# Surrogate-model predictions

[ML-DFT-r2SCAN] LiScP (space group Pnma): L* = 59.5
[ML-DFT-r2SCAN] ScZrCoAg (space group F4̄3m): L* = 73.9
[ML-DFT-r2SCAN] CaRhGa4 (space group Pmma): L* = 82.3
[ML-DFT-r2SCAN] Fe₂Pd₃GaAl₄ (space group P4̄m2): L* = 77.7
[ML-DFT-r2SCAN] Ta3Al18V3GaNi15 (space group C2): L* = 77.3
[ML-DFT-r2SCAN] PrFe₃C (space group Pm3̄m): L* = 74.8
[ML-r2SCAN+rVV10] Mo8NAs3Te3 (space group R-3m): L* = 76.4
[ML-DFT-r2SCAN] RhFeGe₄ (space group C2/c): L* = 78.7